Crystal & Space group & System & Method & Remark & Result \\
\hline
Ga8SbP7 & F-43m & oxygen substitutional on antimony, optimal growth conditions for forming the defect & ML-r²SCAN with HSE06 band edges & further charges may be stable & formation energy (charge 0, Fermi level at VBM) 2.0 eV \\
Ga2S2IBr & Cm & - & ML-r²SCAN+rVV10 & - & estimated direct gap E_g,dir with spin-orbit coupling included 1.8 eV \\
Sr3Au4Al7 & C2/m & - & ML-r2SCAN & - & energy of formation including the spin-orbit interaction -0.6 eV/atom \\
Ba3O2(PO4) & Cmc2_1 & - & ML-r2SCAN & - & average sound speed v_avg 2.2 km s⁻¹ \\